Estimates for ideal, clean interfaces

crystal, theory, remark, work of separation per unit area [J/m^2]
hexagonal zirconium (10-11) on trigonal MgBe2N2 (0001), estimated r2SCAN+rVV10, this method failed a lab check: work of separation, 1.4
orthorhombic Nb5B6 (010) on tetragonal scandium vanadate (100), estimated r2SCAN+rVV10, this method failed a lab check: work of separation, 2.6
cubic ScPd3 (111) on hexagonal osmium (10-11), estimated r2SCAN+rVV10, -, 4.7
trigonal palladium ditelluride (0001) on trigonal silver subfluoride (01-11), estimated r2SCAN+rVV10, -, 1